Wherever a method is named below, the value is a machine-learned estimate of what it would give, not a calculation or measurement. Some random noise has been added.

In this work, the cumulative binding energy for the MgP2V complex in Si (Fd-3m) (remark: all defects neutral) at the ML-HSE06 level is 5.89 eV.
For the cumulative binding energy of the vacancy-dopant cluster Mg3BV in Si (remark: all defects neutral), ML-HSE06 yields 5.2 eV.
At the ML-HSE06 level, the defect-pair binding energy for Se substituting for Ge in the first coordination shell of one Na atom in place of a host Si atom in SiGe, ordered as zinc blende (the real alloy is random) (remark: all defects neutral) is about 3.1 eV.
[ML-HSE06] The pairing energy (isolated neutral defects minus neutral pair, positive if bound) for Sr on the Ge sublattice in the first coordination shell of an extra Ta atom between lattice sites in SiGe, ordered as zinc blende (the real alloy is random) is 2.4 eV.
For a dopant-vacancy complex of composition Sn2V in germanium after capturing an interstitial Fe atom (remark: all defects neutral), the stepwise interstitial binding energy expected from ML-HSE06 is 2.3 eV.
In the ML-HSE06 description of the nearest-neighbour pair of the S interstitial and interstitial Au in SiGe, the neutral binding energy (referenced to the two isolated neutral defects, positive if pairing is favoured) is about 0.8 eV.
If you need the neutral complex binding energy for Na at a site normally held by Si with As at a site normally held by Si as its nearest neighbour in Si, ML-HSE06 gives 2.18 eV.
For an extra Li atom between lattice sites attached to a vacancy decorated with four In on adjacent substitutional sites in germanium (remark: all defects neutral), we find the ML-HSE06 interstitial-to-cluster binding energy to be 0.9 eV.
